ML estimates for real and hypothetical materials (not simulated directly).

Within ML-r²SCAN+U, triclinic YMn3VSbO7 (P-1, No. 2) is found to have a single-crystal elastic constant C66 of 45.8 GPa. SiBiSb$_{2}$ (P4/mmm) was studied in ML-r²SCAN+rVV10, where its figure of merit ρ$_{0λ}$ equals 8.8 ×10⁻¹⁶ Ω m². Within ML-DFT (r2SCAN), AlAuIn$_{4}$ (P4/mmm) is found to have a bulk modulus of 59 GPa. BaBiAlO$_{4}$ (P2$_{1}$/m) was studied in ML-r²SCAN + SOC, where its conduction-band spin splitting equals 0.0 meV. Within ML-r²SCAN+U+rVV10 shifted to the HSE06 gap, MnTl$_{8}$Co$_{4}$Hg$_{3}$Cl$_{24}$ (C2) is found to have an estimated absorption onset energy minus bandgap of 0.315 eV. Y4Si6AgSn (P-4m2) was studied in ML-DFT (r2SCAN), where its solar-weighted absorptance of an optically thick sample equals 41.2 %. LaAg2Ga2 (P4/nmm) was studied in ML-DFT (r2SCAN), where its single-crystal elastic constant C33 equals 106 GPa. Sr$_{2}$PdAuC (P4/mmm) was studied in ML-DFT (r2SCAN), where its average interband ε₂ between 800 and 2500 nm equals 8.5. Ba2Au6As (P-3m1) was studied in ML-DFT (r2SCAN), where its Poisson coefficient equals 0.380. Within ML-r²SCAN+rVV10, the CuPd(110)/rutile-type MgF$_{2}$(100) interface (remark: this method failed a lab check) is found to have a θ$_{c}$ of 142 °. Within ML-r²SCAN+rVV10, BiCuSe (Pm) is found to have an average sound velocity of 1.41 km s⁻¹. Sc$_{6}$SnGa$_{2}$ (Immm) was studied in ML-DFT (r2SCAN), where its net spin moment equals 0.007 μB per atom. Within ML-r²SCAN+rVV10, Pnma GdAlO3(100) on P63/mmc WSe2(0001) is found to have a smallest cross-interface atomic separation of 2.99 Å. Within ML-DFT (r2SCAN), TaFe$_{2}$Mn (P$\bar{6}$2c) is found to have a net spin moment of 1.510 μB per atom. CaLa$_{3}$Zr$_{4}$O$_{12}$ (R$\bar{3}$) was studied in ML-PBEsol+U, where its maximum polar LO phonon wavenumber equals 640 cm-1. Within ML-hybrid DFT (HSE06), Ca$_{2}$Y$_{2}$O$_{5}$ (Cmce) is found to have an average volume per atom of 13.3 Å³ per atom.